Machine-learning estimates for known or invented materials:

Formula	Symmetry	System	Method	Remark	Result
amorphous indium gallium tin oxide (Ga/(In+Ga+Sn) = 0.22, Sn/(In+Ga+Sn) = 0.13)	-	-	ML-r2SCAN+rVV10	a learned potential made the glass	density 6.55 g/cm³
Ba2YbFeSbAuO9	P-1	at 300 K	ML-r2SCAN meta-GGA	-	isotopically pure lattice thermal conductivity 3.6 W/(m K)